crystal; functional; remark; Young's modulus [GPa]
a-Si0.68Mg0.32O0.858N0.548; ML-r2SCAN+rVV10; a learned potential made the glass; 140
amorphous 19B2O3·35.3SiO2·34TiO2·11.8Al2O3; ML-r2SCAN+rVV10; a learned potential made the glass; 65
a-Zr15C85 (2.284 g/cc); ML-r2SCAN+rVV10; a learned potential made the glass; 230
amorphous Si54Hf29Al17 oxide; ML-r2SCAN+rVV10; a learned potential made the glass; 86
amorphous 83HfO2·13SiO2·4TiO2; ML-r2SCAN+rVV10; a learned potential made the glass; 136
a-Ge45Si27Se28; ML-r2SCAN+rVV10; a learned potential made the glass; 61
amorphous 96SiO2·4MgO; ML-r2SCAN+rVV10; a learned potential made the glass; 70
amorphous Hf61Nb27Si12 oxide; ML-r2SCAN+rVV10; a learned potential made the glass; 113
amorphous Zr50Si43Ga7 oxide; ML-r2SCAN+rVV10; a learned potential made the glass; 95
amorphous Hf60N31B9 oxynitride with 43% N; ML-r2SCAN+rVV10; a learned potential made the glass; 150
amorphous 81.6TiO2·16.3HfO2·2Al2O3; ML-r2SCAN+rVV10; a learned potential made the glass; 130
a-Sb6Te70S24; ML-r2SCAN+rVV10; a learned potential made the glass; 18.6
amorphous 69.8Y2O3·18.9Al2O3·11.3SiO2; ML-r2SCAN+rVV10; a learned potential made the glass; 114
amorphous In23Ge4Te73; ML-r2SCAN+rVV10; a learned potential made the glass; 22.9
amorphous 56SiO2·44BaO; ML-r2SCAN+rVV10; a learned potential made the glass; 53
amorphous Ta66Zr34 oxide; ML-r2SCAN+rVV10; a learned potential made the glass; 104